Estimates from a network trained on simulations.

[ML-r2SCAN+rVV10] Ca6SbP2N [#9]: shear modulus = 31 GPa